ML-r2SCAN+U predicts that Cu2V2O7 (C2/m, no. 12) has a net magnetic moment μ of 0.000 Bohr magnetons per atom.
ML-r²SCAN predicts that HoAuPb (F-43m) has an absorptive part of the interband relative permittivity at 5 eV of 7.63.